Estimates for ideal, clean interfaces

- film of hexagonal CdS(10-10) on orthorhombic perovskite BaTiO3(100): ML-estimated r2SCAN+rVV10 separation work 0.73 J/m^2
- NiAl(110) on bixbyite-type In2O3(110): ML-estimated r2SCAN+rVV10 (remark: this method failed a lab check: a work of adhesion's change between two substrates) ideal work of separation (W_sep) 1.93 J/m^2
- film of tetragonal Ti5Se4(100) on orthorhombic Cu2GeTe3(101): ML-estimated r2SCAN+rVV10 separation work 0.62 J/m^2
- film of hexagonal V2AlC(10-10) on cubic SrSe(100): ML-estimated r2SCAN+rVV10 (remark: this method failed a lab check: work of separation) separation work 0.39 J/m^2
- Fm-3m NbN(100) on Cmcm ZrGe2(001): ML-estimated r2SCAN+rVV10 separation work 1.91 J/m^2
- film of cubic Laves phase MgCu2(111) on α-SeO2(100): ML-estimated r2SCAN+rVV10 (remark: this method failed a lab check: work of separation) separation work 3.04 J/m^2
- film of tetragonal W2B(001) on cubic SrHg(110): ML-estimated r2SCAN+rVV10 separation work 2.34 J/m^2
- film of tetragonal CoPt(100) on cubic LaPd3(100): ML-estimated r2SCAN+rVV10 separation work 3.72 J/m^2
- Pm-3m MgAg(111) on Fm-3m Li2Se(110): ML-estimated r2SCAN+rVV10 (remark: this method failed a lab check: work of separation) separation work 0.8 J/m^2
- film of cubic Ca(111) on body-centered cubic Mo(111): ML-estimated r2SCAN+rVV10 separation work 2.36 J/m^2
- film of 1T-PtTe2(0001) on monoclinic Ta2Te3(20-1): ML-estimated r2SCAN+rVV10 separation work 0.32 J/m^2
- film of cubic TbHg(100) on face-centered cubic Ac(100): ML-estimated r2SCAN+rVV10 separation work 2 J/m^2